Machine-learning estimates, not calculations

At the ML-estimated r2SCAN+rVV10 level, Y2BiO2 (101) on top of Li2PdO2 (001) (remark: this method failed a lab check: work of separation) shows a work of separation of 1.5 J/m². According to ML-estimated r2SCAN+rVV10, ruthenium (0001) on top of VRh3 (111) has a work of separation of 5.8 J/m². According to ML-estimated r2SCAN+rVV10, the interface between palladium (001) and lanthanum phosphate (010) (monazite type) (remark: this method failed a lab check: a work of adhesion's change between two substrates) has a work of separation of 0.8 J/m². At the ML-estimated r2SCAN+rVV10 level, Fd-3m YRh2(110) on P63/mmc Co(10-10) shows a work of separation of 3.4 J/m². At the ML-estimated r2SCAN+rVV10 level, silica (101) (P4_12_12) on top of magnesium tetraboride (100) shows a work of separation of 1.9 J/m². At the ML-estimated r2SCAN+rVV10 level, La2BiO2 (101) on top of barium triselenide (100) (remark: this method failed a lab check: work of separation) shows a work of separation of 2.1 J/m². At the ML-estimated r2SCAN+rVV10 level, Pm-3m ScRh3(100) on R-3 Pd20Te7(01-12) shows a work of separation of 3.4 J/m². At the ML-estimated r2SCAN+rVV10 level, Fe3Al2Si4 (021) on top of HfRu (100) shows a work of separation of 4.5 J/m². At the ML-estimated r2SCAN+rVV10 level, ruthenium (10-10) on top of rhombohedral alumina (11-23) (remark: this method failed a lab check: work of separation) shows a work of separation of 1.8 J/m². At the ML-estimated r2SCAN+rVV10 level, copper gallium telluride (110) on top of zinc telluride (110) shows a work of separation of 0.9 J/m². At the ML-estimated r2SCAN+rVV10 level, thorium monotelluride (100) on top of PrCd (111) shows a work of separation of 2.2 J/m². At the ML-estimated r2SCAN+rVV10 level, strontium cyanamide (01-12) on top of rubidium fluoride (100) shows a work of separation of 0.5 J/m². At the ML-estimated r2SCAN+rVV10 level, Fd-3m Bi2Ru2O7(110) on Pm-3m TmTl(110) shows a work of separation of 3.7 J/m². At the ML-estimated r2SCAN+rVV10 level, the interface between palladium (001) and yttrium monosilicide (010) (CrB type) (remark: this method has passed no lab check, and failed one on pairs that react) shows a work of separation of 3.7 J/m². According to ML-estimated r2SCAN+rVV10, V6C5 (0001) on top of tantalum dioxide (100) has a work of separation of 3.7 J/m². According to ML-estimated r2SCAN+rVV10, hexagonal boron nitride (0001) on top of barium zirconate (110) has a work of separation of 0.5 J/m². At the ML-estimated r2SCAN+rVV10 level, Ni3Sn4 (001) on top of zinc telluride (100) (remark: this method failed a lab check: work of separation) shows a work of separation of 0.9 J/m². According to ML-estimated r2SCAN+rVV10, bcc tungsten (110) on top of lutetium pyrosilicate (010) (remark: this method failed a lab check: work of separation) has a work of separation of 1.3 J/m². According to ML-estimated r2SCAN+rVV10, tantalum pentoxide (110) on top of gallium fluoride (01-12) has a work of separation of 0.7 J/m². According to ML-estimated r2SCAN+rVV10, Ti4O5 (101) on top of silicon carbide (110) (F-43m) (remark: this method failed a lab check: work of separation) has a work of separation of 3.8 J/m². At the ML-estimated r2SCAN+rVV10 level, Cu(001) on Si-ended RuSi(111) (caesium chloride structure) (remark: this method has passed no lab check, and failed one on pairs that react) shows a work of separation of 3.3 J/m². At the ML-estimated r2SCAN+rVV10 level, Ti3AlC (100) on top of beryllium (10-11) shows a work of separation of 3.1 J/m². At the ML-estimated r2SCAN+rVV10 level, hexagonal lanthanum (0001) on top of vanadium monoboride (111) shows a work of separation of 2.9 J/m². At the ML-estimated r2SCAN+rVV10 level, LiPb (01-12) on top of actinium dihydride (110) shows a work of separation of 1 J/m². According to ML-estimated r2SCAN+rVV10, Pt2B (0001) on top of titanium dioxide (101) (I4_1/amd) (remark: this method failed a lab check: work of separation) has a work of separation of 1 J/m². According to ML-estimated r2SCAN+rVV10, MgAu (110) on top of calcium pyrovanadate (001) (remark: this method failed a lab check: work of separation) has a work of separation of 1.2 J/m². At the ML-estimated r2SCAN+rVV10 level, potassium trisulfide (110) on top of RbSmS2 (0001) shows a work of separation of 0.5 J/m². At the ML-estimated r2SCAN+rVV10 level, ditantalum silicide (101) on top of Ta2AlC (0001) shows a work of separation of 4.8 J/m². At the ML-estimated r2SCAN+rVV10 level, Fd-3m LiZn(100) on P-3m1 CaMg2N2(0001) (remark: this method failed a lab check: work of separation) shows a work of separation of 1.1 J/m². According to ML-estimated r2SCAN+rVV10, I4/mcm Ir3Si(001) on Pnma LaBO3(101) (remark: this method failed a lab check: work of separation) has a work of separation of 1.1 J/m². According to ML-estimated r2SCAN+rVV10, rhodium monotelluride (10-10) on top of zirconium (0001) has a work of separation of 3.3 J/m². According to ML-estimated r2SCAN+rVV10, the interface between gallium (010) and tantalum(V) nitride (110) (pseudobrookite type) (remark: this method failed its lab check) has a work of separation of 1.2 J/m².